Properties predicted by machine learning for possibly hypothetical materials

| compound | space group | method | phonon zero-point energy E_ZP [meV atom⁻¹] |
|---|---|---|---|
| SiAsSe | C2/m | ML-r2SCAN+rVV10 | 40.5 |
| Co13Si3Pd3Pt2 | F222 | ML-DFT (r2SCAN) | 37.5 |